Properties predicted by machine learning for real and hypothetical materials:

We ran ML-HSE06 on the (310) surface of MnCrO₄ (manganese chromate) in C2/m (from the bulk band edges) and found that its IP is 7.0 eV.
When the (112) surface of YNiO₃ (yttrium nickelate) in P1̄ (from the bulk band edges) is calculated with ML-r²SCAN+U, the IP is 6.2 eV.
When the (101) surface of GeK₂Li₂O₄ in P1̄ (from the bulk band edges) is calculated with ML-HSE06, the IP is 5.1 eV.
When the (120) surface of Cs₂LaN₄Re in Pmn2₁ (from the bulk band edges) is calculated with ML-HSE06, the IP is 2.9 eV.
We ran ML-HSE06 on the (110) surface of BeMg₁₅S₁₆ in I4̄3m (from the bulk band edges) and found that its IP is 7.2 eV.
When the (001) surface of Sr₂Nb₂O₇ (strontium pyroniobate) in P2₁ (from the bulk band edges) is calculated with ML-HSE06, the IP is 7.1 eV.
When the (010) surface of InO₆Sb₃ in Pmc2₁ (from the bulk band edges) is calculated with ML-r²SCAN+rVV10, the IP is 6.1 eV.
When the (010) surface of CuScSiSeO2 in Cmcm (from the bulk band edges) is calculated with ML-HSE06, the IP is 5.7 eV.
When the (102) surface of BeCu₂S₄Si in I4̄2m (from the bulk band edges) is calculated with ML-HSE06, the IP is 6.1 eV.
We ran ML-HSE06 on the (130) surface of CuMoO₄ (copper molybdate) in Cmcm (from the bulk band edges) and found that its IP is 8.7 eV.
We ran ML-HSE06 on the (110) surface of GaO (gallium monoxide) in P4₁2₁2 (from the bulk band edges) and found that its IP is 6.5 eV.
We ran ML-r²SCAN+rVV10 on the (101) surface of CdCu₂GeTe₄ in I4̄2m (from the bulk band edges) and found that its IP is 4.9 eV.
We ran ML-HSE06 on the (211) surface of CaKSb in F4̄3m (from the bulk band edges) and found that its IP is 3.9 eV.
We ran ML-HSE06 on the (001) surface of CaMoN₂O in P1 (from the bulk band edges) and found that its IP is 5.9 eV.
We ran ML-r2SCAN on the (100) surface of Cs₂H₆Pt in Fm3̄m (from the bulk band edges) and found that its IP is 5.4 eV.
When the (11-26) surface of Pt4Hf3S14 in R-3 (from the bulk band edges) is calculated with ML-r²SCAN+rVV10, the IP is 6.2 eV.
When the (11̄0) surface of CuMgO₆V₂ in P1̄ (from the bulk band edges) is calculated with ML-r²SCAN+U, the IP is 5.6 eV.
When the (111) surface of Be₂HO₈P₂Tl in Cmce (from the bulk band edges) is calculated with ML-HSE06, the IP is 7.7 eV.
We ran ML-HSE06 on the (100) surface of BaF₅Ga in P2₁2₁2₁ (from the bulk band edges) and found that its IP is 10.0 eV.
We ran ML-HSE06 on the (102) surface of AlPSnSr₂ in P2₁/m (from the bulk band edges) and found that its IP is 3.4 eV.
When the (110) surface of C8H7NO4 in P21/c (from the bulk band edges) is calculated with ML-HSE06, the IP is 6.6 eV.
We ran ML-HSE06 on the (122̄) surface of C₁₆H₁₂N₂O₅ in P1̄ (from the bulk band edges) and found that its IP is 6.2 eV.
When the (001) surface of Cs16Tl12In10PbAu in P21 (from the bulk band edges) is calculated with ML-HSE06, the IP is 2.3 eV.
We ran ML-HSE06 on the (10-11) surface of Ca7PPt7NO22 in P6322 (from the bulk band edges) and found that its IP is 6.0 eV.